Estimated by a model fitted to DFT

Compound	Theory	Work of interfacial separation [J/m2]
P63/mmc Tl(10-10) on Pnma IrSi(011)	surrogate r2SCAN+rVV10	1.7
Ti(0001) [P6₃/mmc] with a Ta₂Si(112) [I4/mcm] overlayer	surrogate r2SCAN+rVV10	4.8